# Predictions of a model fitted to DFT for materials that may not exist

Cu(001) on a rutile-structured MgF₂(100) substrate was studied in ML-r²SCAN+rVV10 with HSE06 band edges, where its electron barrier height equals 2.6 eV.

Within ML-r²SCAN+rVV10 with HSE06 band edges, Rh(001) on LaPO4(001) (monazite structure) is found to have an electron barrier height of 3.7 eV.

CuAu(101) on a rock salt-structured ScN(001) substrate was studied in ML-r²SCAN+rVV10 with HSE06 band edges, where its electron barrier height equals 0.0 eV.

CuZn(110) on a scheelite-structured PbWO₄(101) substrate was studied in ML-r²SCAN+rVV10 with HSE06 band edges, where its electron barrier height equals 2.0 eV.

Within ML-r²SCAN+rVV10 with HSE06 band edges, CuPd(110) on YPO4(100) (zircon structure) is found to have an electron barrier height of 4.0 eV.

Within ML-r²SCAN+rVV10 with HSE06 band edges, In(101) on a GeO₂(0001) (quartz type) substrate is found to have an electron barrier height of 0.2 eV.

Fe(110) on a wurtzite-structured BeO(101̄0) substrate was studied in ML-r²SCAN+rVV10 with HSE06 band edges, where its electron barrier height equals 5.1 eV.

Rh(001) on Ta3N5(011) (pseudobrookite structure) was studied in ML-r²SCAN+rVV10 with HSE06 band edges, where its electron barrier height equals 0.5 eV.

Al(111) on a litharge-structured PbO(001) substrate was studied in ML-r²SCAN+rVV10 with HSE06 band edges, where its electron barrier height equals 0.7 eV.

Within ML-r²SCAN+rVV10 with HSE06 band edges, In(101) on ScN(001) (rock salt structure) is found to have an electron barrier height of -0.4 eV.

Rh(111) on a paratellurite-structured TeO₂(101) substrate was studied in ML-r²SCAN+rVV10 with HSE06 band edges, where its electron barrier height equals 1.9 eV.

Within ML-r²SCAN+rVV10 with HSE06 band edges, V(110) on a B-type pentoxide-structured Nb₂O₅(100) substrate is found to have an electron barrier height of 0.4 eV.

Within ML-r²SCAN+rVV10 with HSE06 band edges, CuPd(110) on Al-ended LiAlO2(101) (γ-LiAlO2 structure) is found to have an electron barrier height of 3.6 eV.

CuZn(110) on ScN(001) (rock salt structure) was studied in ML-r²SCAN+rVV10 with HSE06 band edges, where its electron barrier height equals -0.1 eV.

Within ML-r²SCAN+rVV10 with HSE06 band edges, Ru(0001) on a TiO2-terminated cubic perovskite-structured SrTiO₃(001) substrate is found to have an electron barrier height of 0.4 eV.

Sb(0001) on TiO2(101) (rutile structure) was studied in ML-r²SCAN+rVV10 with HSE06 band edges, where its electron barrier height equals 0.5 eV.